Estimated by a model fitted to DFT

| formula | theory | remark | work of separation [J/m²] |
|---|---|---|---|
| hexagonal TiB2(0001)/monoclinic Zn2V2O7(110) interface | ML-r²SCAN+rVV10 | this method failed a lab check: work of separation | 4.29 |
| R-3m LiPb(10-11) on P4/mbm Hf3Ge2(110) | ML-r²SCAN+rVV10 | - | 2.18 |
| orthorhombic Pt3Ge2(100)/orthorhombic ZrPtGe(001) interface | ML-r²SCAN+rVV10 | - | 3.35 |
| Co(0001) on a Mo2N(101) substrate | ML-r²SCAN+rVV10 | this method has passed no lab check, and failed one on pairs that react | 3.63 |
| tetragonal PdHg(110)/trigonal HfS2(0001) interface | ML-r²SCAN+rVV10 | this method failed a lab check: work of separation | 0.49 |
| hexagonal MoN(11-20)/hexagonal WC(11-20) interface | ML-r²SCAN+rVV10 | - | 5.74 |
| TiN(001) on a HfGeO4(112) substrate | ML-r²SCAN+rVV10 | this method failed a lab check: a work of adhesion's change between two substrates | 2.3 |
| Pm-3m YZn(100) on P63/mmc Re(0001) | ML-r²SCAN+rVV10 | - | 3.55 |
| Fm-3m Cu(100) on Cmcm YGe3(021) | ML-r²SCAN+rVV10 | - | 2.3 |
| V(110) on an Al-terminated AlB2(0001) substrate | ML-r²SCAN+rVV10 | this method has passed no lab check, and failed one on pairs that react | 4.18 |
| orthorhombic NiSi(001)/cubic YSb(100) interface | ML-r²SCAN+rVV10 | - | 1.56 |
| TaN(10-11) [P-6m2]/orthorhombic Ru2Si(001) interface | ML-r²SCAN+rVV10 | - | 4.53 |
| rutile-type RuO2(110)/NaCl-type KH(100) interface | ML-r²SCAN+rVV10 | this method failed a lab check: work of separation | 1.34 |
| orthorhombic V3B4(110)/cubic ScAl3(100) interface | ML-r²SCAN+rVV10 | - | 3.25 |
| rhombohedral RbSmS2(0001)/rhombohedral SnSb2Te4(0001) interface | ML-r²SCAN+rVV10 | - | 0.27 |
| cubic ScAs(100)/cubic ZrB12(100) interface | ML-r²SCAN+rVV10 | - | 2.24 |
| P42/mnm RuO2(101) on P63/mmc SrAgP(10-12) | ML-r²SCAN+rVV10 | this method failed a lab check: work of separation | 1.69 |
| cubic ZrRu(110)/cubic ZnAl2O4(110) interface | ML-r²SCAN+rVV10 | this method failed a lab check: work of separation | 2.34 |
| W5Si3-type V5Si3(101)/cubic LaZn(111) interface | ML-r²SCAN+rVV10 | - | 2.87 |
| I-42m V3S(110) on P42/mnm MnF2(100) | ML-r²SCAN+rVV10 | this method failed a lab check: work of separation | 1.36 |
| Fd-3m ZnAl2S4(100) on I4/mmm Ca4As2O(001) | ML-r²SCAN+rVV10 | - | 0.67 |
| Fd-3m LiZn(111) on P-62m Pt2Ge(10-10) | ML-r²SCAN+rVV10 | - | 2.79 |
| Mo(110) on Al-ended V2AlC(0001) (211 MAX structure) | ML-r²SCAN+rVV10 | this method has passed no lab check, and failed one on pairs that react | 4.54 |
| I4/mcm Ta5Ge3(110) on P41212 SiO2(001) | ML-r²SCAN+rVV10 | this method failed a lab check: work of separation | 2.64 |
| hexagonal Ti2InN(10-10)/TiO2(100) [P42/mnm] interface | ML-r²SCAN+rVV10 | this method failed a lab check: work of separation | 1.48 |
| CrSi2-type TaGe2(10-10)/orthorhombic Ca2SnO4(101) interface | ML-r²SCAN+rVV10 | this method failed a lab check: work of separation | 2.1 |
| tetragonal TaAs(101)/t-HfO2(101) interface | ML-r²SCAN+rVV10 | this method failed a lab check: work of separation | 1.44 |
| cubic C(100)/HfO2(010) [Pbca] interface | ML-r²SCAN+rVV10 | - | 3.32 |
| monoclinic Pd7Se2(001)/cubic ZnTe(100) interface | ML-r²SCAN+rVV10 | this method failed a lab check: work of separation | 1.23 |
| I41/amd HfSiO4(101) on Cmc21 Sr2Nb2O7(010) | ML-r²SCAN+rVV10 | - | 1.22 |
| Fd-3m Ge(110) on R-3 ZnSnF6(01-12) | ML-r²SCAN+rVV10 | - | 0.59 |
| corundum-type Cr2O3(01-12)/cubic Rb2S(111) interface | ML-r²SCAN+rVV10 | - | 0.48 |